an ML model of a calculation of effective masses (r2SCAN on HSE06's structure, without spin-orbit coupling) predicts that Ba1 S3 Zn2 (Fdd2, no. 43) has a ⟨m_h*⟩ of 1.22 m₀.